Estimates, from a fitted model

# ML-estimated forbidden gap [electron volts]; ML-estimated indentation hardness [HV]
In4Se7Sn is 1.8 160
Pb0.6Sn0.4Se is 0.10 54
CsSn0.03Ge0.97Br3 is 2.4 75
Y0.21Yb0.79VO4 is 3.7 783
FeMnO3 [Pnma] is 1.5 900
Na0.18Li2.82Bi [P63/mmc] is 0.61 180
BrISr is 5.5 48
Al0.8Ga0.2N is 5.3 1700
Na2SmPtNO6 is 2.3 350
KY0.03Pr0.97Se2O8 is 4.6 280
Ga1.7Ag1.64Se1.36 is 1.2 150
BeNa2S6Si2 is 4.0 260
LiMnB0.85Cr0.15O3 is 3.4 571
ZnScCuS3 is 1.9 310
Sr0.08Ca0.92SiN2 [Pna21] is 4.5 1400
Ba2SmTaO5.4S0.6 is 3.4 670
Ge0.32Pb0.68Se is 0.37 80
Ag2KSe4W is 1.8 120
Mg0.1Ga1.9O3 is 5.1 1300
In0.96Nd0.04FeO3 is 2.1 900
Lu0.9La0.1BrO is 5.4 320
As2CeCuSe6 is 1.1 190
Cu2GeSe0.7S2.3 is 1.5 330
Ca1.84Ba0.16CdTeO6 is 3.9 643